# Values estimated by a neural network for materials that may not exist (not simulated directly)

[ML-r²SCAN] trigonal Nd2Fe9Cu6Sn2 (space group P3): K0 = 111 GPa